Output of a DFT surrogate for possibly hypothetical materials (not simulated directly)

Cd7Ga6Ni14O30 in Cm was studied in ML-r²SCAN+U, where its effective mass of electrons equals 0.29 m_0. KLi8BeH19Os3 in P41 was studied in ML-r2SCAN, where its effective mass of electrons equals 1.48 m_0. Within ML-r²SCAN, over all directions, Ba3Bi2P4Se12 in I4/m is found to have an effective mass of electrons of 0.65 m_0. Within ML-r2SCAN, NaHg2InTe4 in I-4 is found to have an effective mass of electrons of 0.072 m_0. K2PFCl in C2/m was studied in ML-r²SCAN+rVV10, where its effective mass of electrons equals 0.77 m_0. Sr2BiHO6 in C2/m was studied in ML-r2SCAN, where its effective mass of electrons equals 0.56 m_0. Within ML-r2SCAN, Li4Ga3Ge3O12Br in P-43n is found to have an effective mass of electrons of 0.45 m_0. Within ML-r²SCAN+U, Ba3CoSb2O9 in P-3m1 is found to have an effective mass of electrons of 0.260 m_0. Within ML-r²SCAN+U+rVV10, Mn2(SeO3)Cl2 in P2_1/m is found to have an effective mass of electrons of 5.5 m_0. C7H7N3 in Pca2_1 was studied in ML-r²SCAN+rVV10, where its effective mass of electrons equals 4.0 m_0. Si11H15N5O6 in P2_1 was studied in ML-r²SCAN+rVV10, where its effective mass of electrons equals 3.0 m_0. Within ML-r²SCAN+rVV10, P2O3 in P2_1/m is found to have an effective mass of electrons of 1.22 m_0. Within ML-r2SCAN, Fr2CeAg2O4 in C2/m is found to have an effective mass of electrons of 21.1 m_0. SrZnO2 in R-3m was studied in ML-r2SCAN, where its effective mass of electrons equals 0.47 m_0. Within ML-r²SCAN+rVV10, Ba3InAs3 in Imma is found to have an effective mass of electrons of 0.44 m_0. Sr6N2Te3 in I4/mmm was studied in ML-r²SCAN+rVV10, where its effective mass of electrons equals 0.46 m_0.